The following values are all machine-learning estimates of the named functional's results, rather than calculations or measurements. Some random noise has been added.

Question: For Ca on Si's site next to Mg on Si's site in zinc-blende SiGe (F-43m, an ordered alloy), what is the E$_{bind}$ for neutral defects (> 0 is attractive) in estimated HSE06 hybrid DFT? Answer: 0.8 eV.
Within estimated HSE06 hybrid DFT, the E_b for neutral defects (> 0 is attractive) for a complex of a Cl-on-O substitution and a F-on-O substitution in α-quartz GeO2 comes to about 0.33 eV.
The bulk-to-interface transfer energy (dopant energy at the best interface site minus that in the semiconductor) for phosphorus on the Si sublattice at the interface that SiGe (110) forms with Ta (remark: an idealized interface), according to estimated r2SCAN meta-GGA, is -1.3 eV.
System: bismuth substituting for Si at the buried interface of TaIr$_3$-covered Si (110) (remark: an idealized interface); functional: estimated r2SCAN meta-GGA; segregation energy (energy change on moving the dopant from inside the semiconductor to its most stable interface site): -1.3 eV.
When a layer of Ru (0001) on a substrate of litharge-structured PbO (001) with 0.20 ML of nitrogen sandwiched between them (remark: this method failed a lab check: a work of adhesion's change between two substrates) is treated with estimated r2SCAN+rVV10, the relaxed work of separation is about 0.6 J/m^2.
